# Learned estimates of DFT results for materials that may not exist

Al0.75Ga0.25As/AlP on GaAs(001)
functional: ML-HSE06 + SOC
remark: this method failed a lab check
Ev(Al0.75Ga0.25As) - Ev(AlP): 0.50 eV

interface of Ge with Si0.125Ge0.875, coherently strained to (001)-oriented Si
functional: ML-HSE06 + SOC
remark: this method failed a lab check
Ev(Ge) - Ev(Si0.125Ge0.875): 0.14 eV

CdS0.625Se0.375/Al0.4375Ga0.5625Sb on GaSb(001)
functional: ML-HSE06 + SOC
remark: this method failed a lab check
Ev(CdS0.625Se0.375) - Ev(Al0.4375Ga0.5625Sb): -1.51 eV

In0.3125Ga0.6875As0.1875P0.8125/In0.5Al0.5As0.4375P0.5625 on InSb(110)
functional: ML-HSE06 + SOC
remark: this method failed a lab check
Ev(In0.3125Ga0.6875As0.1875P0.8125) - Ev(In0.5Al0.5As0.4375P0.5625): 0.26 eV

interface of GaAs0.75Sb0.25 with In0.0625Al0.4375Ga0.5As0.25Sb0.75, coherently strained to (001)-oriented GaAs
functional: ML-HSE06 + SOC
remark: this method failed a lab check
Ev(GaAs0.75Sb0.25) - Ev(In0.0625Al0.4375Ga0.5As0.25Sb0.75): -0.38 eV

interface of In0.4375Ga0.5625P with Al0.375Ga0.625As0.1875P0.8125, coherently strained to (110)-oriented GaAs
functional: ML-HSE06 + SOC
remark: this method failed a lab check
Ev(In0.4375Ga0.5625P) - Ev(Al0.375Ga0.625As0.1875P0.8125): 0.00 eV

interface of In0.5Ga0.5As with Al0.5625Ga0.4375P0.1875Sb0.8125, coherently strained to (001)-oriented In0.375Ga0.625As
functional: ML-HSE06 + SOC
remark: this method failed a lab check
Ev(In0.5Ga0.5As) - Ev(Al0.5625Ga0.4375P0.1875Sb0.8125): -0.46 eV

interface of In0.625Al0.25Ga0.125As with CdSe, coherently strained to (001)-oriented ZnTe
functional: ML-HSE06 + SOC
remark: this method failed a lab check
Ev(In0.625Al0.25Ga0.125As) - Ev(CdSe): 0.75 eV

interface of GaSb with AlAs0.1875Sb0.8125, coherently strained to (001)-oriented InP
functional: ML-HSE06 + SOC
remark: this method failed a lab check
Ev(GaSb) - Ev(AlAs0.1875Sb0.8125): 0.62 eV

interface of Si0.46875Ge0.53125 with Si0.6875Ge0.3125, coherently strained to (110)-oriented Si
functional: ML-HSE06 + SOC
remark: this method failed a lab check
Ev(Si0.46875Ge0.53125) - Ev(Si0.6875Ge0.3125): 0.23 eV

interface of In0.4375Ga0.5625P with AlAs0.9375P0.0625, coherently strained to (001)-oriented In0.625Al0.375P
functional: ML-HSE06 + SOC
remark: this method failed a lab check
Ev(In0.4375Ga0.5625P) - Ev(AlAs0.9375P0.0625): 0.13 eV

interface of Si0.3125Ge0.6875 with Ge, coherently strained to (001)-oriented Zn0.1875Mg0.8125S
functional: ML-HSE06 + SOC
remark: this method failed a lab check
Ev(Si0.3125Ge0.6875) - Ev(Ge): -0.26 eV

Al0.1875Ga0.8125As/In0.5Ga0.5As0.4375Sb0.5625 on InP(001)
functional: ML-HSE06 + SOC
remark: this method failed a lab check
Ev(Al0.1875Ga0.8125As) - Ev(In0.5Ga0.5As0.4375Sb0.5625): -0.57 eV

interface of MgS0.125Se0.875 with In0.5625Al0.4375As, coherently strained to (001)-oriented InAs
functional: ML-HSE06 + SOC
remark: this method failed a lab check
Ev(MgS0.125Se0.875) - Ev(In0.5625Al0.4375As): -1.61 eV

interface of InP0.6875Sb0.3125 with CdS0.875Te0.125, coherently strained to (110)-oriented InP0.9375Sb0.0625
functional: ML-HSE06 + SOC
remark: this method failed a lab check
Ev(InP0.6875Sb0.3125) - Ev(CdS0.875Te0.125): 1.20 eV

interface of InAs0.375P0.625 with In0.5Al0.5As, coherently strained to (001)-oriented In0.375Al0.625As
functional: ML-HSE06 + SOC
remark: this method failed a lab check
Ev(InAs0.375P0.625) - Ev(In0.5Al0.5As): 0.09 eV

In0.75Ga0.25As/Zn0.0625Mg0.9375Se on Zn0.75Cd0.25Se(001)
functional: ML-HSE06 + SOC
remark: this method failed a lab check
Ev(In0.75Ga0.25As) - Ev(Zn0.0625Mg0.9375Se): 1.84 eV

interface of Zn0.5Cd0.5S with GaAs, coherently strained to (001)-oriented GaAs
functional: ML-HSE06 + SOC
remark: this method failed a lab check
Ev(Zn0.5Cd0.5S) - Ev(GaAs): -1.47 eV

interface of In0.625Ga0.375As0.25P0.75 with AlP, coherently strained to (001)-oriented GaAs
functional: ML-HSE06 + SOC
remark: this method failed a lab check
Ev(In0.625Ga0.375As0.25P0.75) - Ev(AlP): 0.66 eV

interface of GaSb with Hg0.375Mg0.625S0.4375Se0.5625, coherently strained to (001)-oriented InP
functional: ML-HSE06 + SOC
remark: this method failed a lab check
Ev(GaSb) - Ev(Hg0.375Mg0.625S0.4375Se0.5625): 1.95 eV

interface of Al0.0625Ga0.9375P with Al0.4375Ga0.5625As0.75Sb0.25, coherently strained to (001)-oriented GaAs
functional: ML-HSE06 + SOC
remark: this method failed a lab check
Ev(Al0.0625Ga0.9375P) - Ev(Al0.4375Ga0.5625As0.75Sb0.25): -0.51 eV

interface of Zn0.1875Cd0.8125Te with Zn0.1875Cd0.0625Mg0.75Te, coherently strained to (001)-oriented CdTe
functional: ML-HSE06 + SOC
remark: this method failed a lab check
Ev(Zn0.1875Cd0.8125Te) - Ev(Zn0.1875Cd0.0625Mg0.75Te): 0.48 eV

interface of AlAs0.25Sb0.75 with InAs0.8125P0.1875, coherently strained to (110)-oriented InP
functional: ML-HSE06 + SOC
remark: this method failed a lab check
Ev(AlAs0.25Sb0.75) - Ev(InAs0.8125P0.1875): 0.20 eV

interface of In0.3125Ga0.6875As0.875P0.125 with GaP, coherently strained to (001)-oriented GaAs
functional: ML-HSE06 + SOC
remark: this method failed a lab check
Ev(In0.3125Ga0.6875As0.875P0.125) - Ev(GaP): 0.35 eV

interface of Hg0.25Zn0.75S0.5625Se0.4375 with Hg0.3125Zn0.6875S0.5625Se0.4375, coherently strained to (001)-oriented GaAs
functional: ML-HSE06 + SOC
remark: this method failed a lab check
Ev(Hg0.25Zn0.75S0.5625Se0.4375) - Ev(Hg0.3125Zn0.6875S0.5625Se0.4375): -0.04 eV

interface of In0.375Ga0.625As with In0.125Ga0.875As0.6875P0.3125, coherently strained to (001)-oriented GaAs0.8125Sb0.1875
functional: ML-HSE06 + SOC
remark: this method failed a lab check
Ev(In0.375Ga0.625As) - Ev(In0.125Ga0.875As0.6875P0.3125): 0.12 eV

interface of In0.1875Al0.8125As with In0.5625Ga0.4375As, coherently strained to (110)-oriented AlAs0.5Sb0.5
functional: ML-HSE06 + SOC
remark: this method failed a lab check
Ev(In0.1875Al0.8125As) - Ev(In0.5625Ga0.4375As): -0.34 eV

interface of In0.25Al0.1875Ga0.5625As with In0.6875Ga0.3125P, coherently strained to (001)-oriented In0.875Al0.125P
functional: ML-HSE06 + SOC
remark: this method failed a lab check
Ev(In0.25Al0.1875Ga0.5625As) - Ev(In0.6875Ga0.3125P): 0.32 eV

interface of In0.375Ga0.625As0.75P0.25 with CdS, coherently strained to (001)-oriented InP
functional: ML-HSE06 + SOC
remark: this method failed a lab check
Ev(In0.375Ga0.625As0.75P0.25) - Ev(CdS): 1.34 eV

interface of In0.6875Ga0.3125As0.75P0.25 with AlAs0.6875Sb0.3125, coherently strained to (001)-oriented AlAs0.6875Sb0.3125
functional: ML-HSE06 + SOC
remark: this method failed a lab check
Ev(In0.6875Ga0.3125As0.75P0.25) - Ev(AlAs0.6875Sb0.3125): 0.09 eV

interface of In0.0625Al0.125Ga0.8125N with In0.125Al0.4375Ga0.4375N, coherently strained to (10−10)-oriented GaN
functional: ML-HSE06 + SOC
remark: this method failed a lab check
Ev(In0.0625Al0.125Ga0.8125N) - Ev(In0.125Al0.4375Ga0.4375N): 0.11 eV

interface of Al0.8125Ga0.1875P with In0.1875Al0.75Ga0.0625As, coherently strained to (001)-oriented In0.6875Al0.3125P
functional: ML-HSE06 + SOC
remark: this method failed a lab check
Ev(Al0.8125Ga0.1875P) - Ev(In0.1875Al0.75Ga0.0625As): -0.25 eV